These calculated values have been blurred a little, so none is exact.

If approximate r2SCAN meta-GGA is used for the Ni impurity in Mo at T = 550 K, the resulting segregation energy at the deepest site is about -1.8 eV.
The approximate r2SCAN meta-GGA segregation energy at the deepest site for Sr in Ni at 700 K is -2.40 eV.
The short answer is that the approximate r2SCAN meta-GGA segregation energy at the deepest site for the Hg impurity in Pd at T = 450 K is -0.26 eV.
Approximate r2SCAN meta-GGA | the Na impurity in Mo at T = 550 K | segregation energy at the deepest site | -0.83 eV
The approximate r2SCAN meta-GGA functional places the segregation energy at the deepest site for Mo in Au at 900 K at -0.09 eV.
Turning to the Sn impurity in Ni at T = 400 K, the approximate r2SCAN meta-GGA segregation energy at the deepest site amounts to about -1.23 eV.
The value we adopt for the approximate r2SCAN meta-GGA segregation energy at the deepest site of Ir in Pd at 400 K is about -0.4 eV.
Checked the approximate r2SCAN meta-GGA segregation energy at the deepest site for the B impurity in Al at T = 600 K and got about -1.0 eV.
Property: segregation energy at the deepest site; system: the F impurity in Al at T = 800 K; approximate r2SCAN meta-GGA value: about -0.6 eV.
